Machine-learned estimates follow: all values approximate what the named method would give, and none is a calculation or measurement. Some random noise has been added.

We consider H on the S sublattice and Ga at a site normally held by Mo on neighbouring sites in monolayer MoS2, for which the ML-predicted HSE06 pair dissociation energy (energy needed to split the neutral pair into isolated neutral defects) is 1.8 eV.
Checked the ML-predicted HSE06 neutral-pair binding energy for the Ta_i defect adjacent to an interstitial Zn atom in germanium and got 1.3 eV.
The ML-predicted r2SCAN result for the relaxed interfacial work of separation of an overlayer of Ti(0001) on Ti-ended Mn5Si3-type Ti5Si3(10-11) with 6.6e14 atoms/cm² of Cl at the buried interface (remark: not checked against measurements) is 1.0 J/m2.
For reference, the ML-predicted r2SCAN work of separation after relaxation for an overlayer of Ag(111) on SiO2(111) (α-cristobalite structure) with S at an areal density of 5.7 nm^-2 at the buried interface (remark: not checked against measurements) is 0.3 J/m².
Within ML-predicted r2SCAN+rVV10, the work of separation after relaxation for the Ir(111)-on-ZrO2(-111) (baddeleyite structure) interface carrying 0.14 ML of Mn (remark: this method failed a lab check: a work of adhesion's change between two substrates) comes to 1.4 J/m².
When a complex of Pd at a site normally held by Ti and Ni at a site normally held by Ti at nearest-neighbour separation in TiO2 (I41/amd) (remark: all defects neutral) is treated with ML-predicted HSE06, the pairwise binding energy is 0.4 eV.
Applied to one W atom in place of a host Ga atom and As substituting for N in adjacent positions in the GaN (P63mc) lattice (remark: all defects neutral), ML-predicted HSE06 gives the pair binding energy as 0.57 eV.
ML-predicted r2SCAN+rVV10 relaxed separation work for MnP-type NiGe(111) coated with Cu(111), with 9.8e14 H atoms per square centimetre at the boundary (remark: this method has passed no lab check, and failed one on pairs that react): 1.1 J/m2.
The ML-predicted r2SCAN data give the interfacial dopant segregation energy for substitutional In at the interface of Re on Si(111) (remark: an idealized interface) as about -1.3 eV.
Method: ML-predicted r2SCAN; property: segregation energy (minimum dopant energy over interface sites minus its energy within the semiconductor); structure: Bi on a host lattice site sitting between the Pd3Pb film and the SiGe(001) surface (remark: an idealized interface); value: -1.7 eV.
In the ML-predicted HSE06 description of SiGe containing the S-on-Si substitution and the In-on-Ge substitution as nearest neighbours, the neutral-state binding energy is 2.0 eV.
Q: What is the ML-predicted r2SCAN relaxed work of separation (impurity left on the energetically preferred surface) for an interface holding 2/3 ML of C between TiAl(101) and rock salt-type CaO(001) (remark: not checked against measurements)? A: 1.4 J/m2.
Applied to C on a host lattice site at the boundary between SiGe(110) and a film of LaSi2 (remark: an idealized interface), ML-predicted r2SCAN gives the segregation energy (negative when the best interface site is more stable than a site inside the semiconductor) as -0.77 eV.
